MgZnS2 (space group P-4m2), N on S's site; ML-r2SCAN with HSE06 band edges (remark: further charges may be stable); transition level ε(0/1−) measured from the VBM 0.97 eV
Cu2 La2 O2 S1 Te1 (space group P4mm, no. 99), magnesium incorporated on the lanthanum sublattice (Mg_La); ML-r2SCAN with HSE06 band edges (remark: further charges may be stable); transition level ε(0/1−) measured from the VBM 0.01 eV
Li2O (lithium oxide) (space group Fm-3m, no. 225), copper incorporated on the lithium sublattice (Cu_Li); ML-r2SCAN with HSE06 band edges (remark: further charges may be stable); transition level ε(0/1−) measured from the VBM 6.47 eV
Ge(SeO3)2 (space group Pa-3), interstitial H; ML-r2SCAN with HSE06 band edges (remark: further charges may be stable); transition level ε(0/1−) measured from the VBM 4.12 eV
BaSc2Si2O8 (space group C2/c), Sc on Si's site; ML-r2SCAN with HSE06 band edges (remark: further charges may be stable); transition level ε(0/1−) measured from the VBM 1.41 eV
Ge3N4 (germanium nitride) (space group P63/m, no. 176), lithium incorporated on the germanium sublattice (Li_Ge); ML-r2SCAN with HSE06 band edges (remark: further charges may be stable); transition level ε(0/1−) measured from the VBM 1.25 eV
ReI3 (rhenium triiodide) (space group P21/m, no. 11), selenium incorporated on the iodine sublattice (Se_I); ML-HSE06 hybrid DFT (remark: further charges may be stable); transition level ε(0/1−) measured from the VBM 0.96 eV
Ca2 O1 Te1 (space group P4/nmm, no. 129), potassium incorporated on the calcium sublattice (K_Ca); ML-DD-RSH-CAM (remark: further charges may be stable); transition level ε(0/1−) measured from the VBM 0.28 eV
In1 P2 Y1 (space group Pna21, no. 33), phosphorus-on-indium antisite defect (P_In); ML-HSE06 hybrid DFT (remark: further charges may be stable); transition level ε(0/1−) measured from the VBM 1.71 eV
Be1 Cd1 Te2 (space group I-42d, no. 122), cadmium-on-tellurium antisite defect (Cd_Te); ML-HSE06 hybrid DFT (remark: further charges may be stable); transition level ε(0/1−) measured from the VBM 1.84 eV
YNbO4 (yttrium niobate) (space group C2/c, no. 15), nitrogen incorporated on the oxygen sublattice (N_O); ML-HSE06 hybrid DFT (remark: further charges may be stable); transition level ε(0/1−) measured from the VBM 1.86 eV
Mg3Sn2O7 (space group Cmc21), interstitial O; ML-r2SCAN with HSE06 band edges (remark: further charges may be stable); transition level ε(0/1−) measured from the VBM 3.09 eV
Ba1 Se2 Zn1 (space group I-42d, no. 122), zinc vacancy (V_Zn); ML-HSE06 hybrid DFT (remark: further charges may be stable); transition level ε(0/1−) measured from the VBM 0.55 eV
Ba2 S1 Se2 Zn1 (space group Cmc21, no. 36), nitrogen incorporated on the selenium sublattice (N_Se); ML-DD-RSH-CAM (remark: further charges may be stable); transition level ε(0/1−) measured from the VBM 1.78 eV
Cd1 Cu2 S3 Sb1 Si1 (space group Cm, no. 8), copper vacancy (V_Cu); ML-HSE06 hybrid DFT (remark: further charges may be stable); transition level ε(0/1−) measured from the VBM 0.06 eV
Cu2 Hg1 S2 Se2 Si1 (space group Fmm2, no. 42), sulfur vacancy (V_S); ML-DD-RSH-CAM (remark: further charges may be stable); transition level ε(0/1−) measured from the VBM 1.59 eV